Surrogate-model predictions:

La2RuCu (P4/mmm) was studied in ML-r2SCAN meta-GGA, where its single-crystal elastic constant C13 equals 52 GPa.
W5C2 (C2/c) was studied in ML-r2SCAN meta-GGA, where its single-crystal elastic constant C13 equals 230 GPa.
CuMnNiPt (I-4m2, #119) was studied in ML-r2SCAN meta-GGA, where its single-crystal elastic constant C13 equals 159 GPa.
N<sub>2</sub>ScZnZr<sub>4</sub> (P-6m2, #187) was studied in ML-r2SCAN meta-GGA, where its single-crystal elastic constant C13 equals 73 GPa.
Within ML-r2SCAN meta-GGA, Al<sub>2</sub>BiMn<sub>5</sub> (I4/mcm, #140) is found to have a single-crystal elastic constant C13 of 38 GPa.
Within ML-r2SCAN+U and PBEsol+U, Ca<sub>3</sub>Mo<sub>2</sub>O<sub>9</sub>Ti (C2, #5) is found to have a single-crystal elastic constant C13 of 118 GPa.
CrO<sub>4</sub>S (Pbcn, #60) was studied in ML-r2SCAN+U, where its single-crystal elastic constant C13 equals 56 GPa.
Be<sub>2</sub>K<sub>7</sub>O<sub>6</sub>Rb (C2/m, #12) was studied in ML-r2SCAN+U, where its single-crystal elastic constant C13 equals 25 GPa.